Machine-learning estimates, not calculations

NaCl-type terbium nitride (100)/polar orthorhombic zirconia(100) was studied in ML-estimated r²SCAN+rVV10, where its work of separation W$_{sep}$ equals 1.97 J m⁻².
NaCl-type protactinium nitride (100)/TiAl3-type NbGa$_{3}$(001) was studied in ML-estimated r²SCAN+rVV10, where its work of separation W$_{sep}$ equals 2.36 J m⁻².
F-43m AlP(111)B on Fm-3m Mg2Ge(111) was studied in ML-estimated r²SCAN+rVV10, where its work of separation W$_{sep}$ equals 0.94 J m⁻².
Within ML-estimated r²SCAN+rVV10, NaCl-type lithium hydride (100)/orthorhombic barium zinc fluoride (010) is found to have a work of separation W$_{sep}$ of 0.58 J m⁻².
Within ML-estimated r²SCAN+rVV10, Pm-3m Ni3Ge(100) on Fd-3m Si(100) (remark: this method failed a lab check: work of separation) is found to have a work of separation W$_{sep}$ of 3.99 J m⁻².
tetragonal tantalum arsenide (101)/cubic LiZn(110) was studied in ML-estimated r²SCAN+rVV10, where its work of separation W$_{sep}$ equals 2.28 J m⁻².
Within ML-estimated r²SCAN+rVV10, hexagonal ZrNi$_{3}$(10$\bar{1}$0)/cubic MgPd(111) is found to have a work of separation W$_{sep}$ of 3.2 J m⁻².
P6/mmm NdGa2(10-12) on Pca21 ZrO2(110) was studied in ML-estimated r²SCAN+rVV10 (remark: this method failed a lab check: work of separation), where its work of separation W$_{sep}$ equals 1.83 J m⁻².
Pt$_{3}$Sn(111) on calcium fluoride (110) (fluorite type) was studied in ML-estimated r²SCAN+rVV10 (remark: this method failed a lab check: a work of adhesion's change between two substrates), where its work of separation W$_{sep}$ equals 0.57 J m⁻².
orthorhombic trinickel boride (010)/cubic zirconium carbide (100) was studied in ML-estimated r²SCAN+rVV10, where its work of separation W$_{sep}$ equals 3.64 J m⁻².
Within ML-estimated r²SCAN+rVV10, hexagonal YCu$_{5}$(0001)/hcp erbium(0001) is found to have a work of separation W$_{sep}$ of 3.19 J m⁻².
Within ML-estimated r²SCAN+rVV10, orthorhombic niobium monoboride (010)/zircon terbium vanadate (110) (remark: this method failed a lab check: work of separation) is found to have a work of separation W$_{sep}$ of 2.33 J m⁻².
tetragonal AlInP$_{2}$(001) [zincblende (100)]/tetragonal AlInAs$_{2}$(001) [zincblende (100)] was studied in ML-estimated r²SCAN+rVV10, where its work of separation W$_{sep}$ equals 1.23 J m⁻².
orthorhombic Ru$_{2}$Si(100)/cubic Laves phase HfMo$_{2}$(110) was studied in ML-estimated r²SCAN+rVV10, where its work of separation W$_{sep}$ equals 5.77 J m⁻².
Within ML-estimated r²SCAN+rVV10, pyrite-type palladium diarsenide (110)/rhombohedral RbNdS$_{2}$(10$\bar{1}$4) (remark: this method failed a lab check: work of separation) is found to have a work of separation W$_{sep}$ of 0.54 J m⁻².
Within ML-estimated r²SCAN+rVV10, Fd-3m TiW(111) [bcc (111)] on F-43m AlP(110) (remark: this method failed a lab check: work of separation) is found to have a work of separation W$_{sep}$ of 3.14 J m⁻².